# ML estimates for possibly hypothetical materials

Crystal; Space group; Case; Theory; Ionisation energy [eV]
Rb₂ZnTiS₄; Fddd, orthorhombic; (0 1 0) facet, from the bulk band edges; ML-r²SCAN+rVV10; 5.7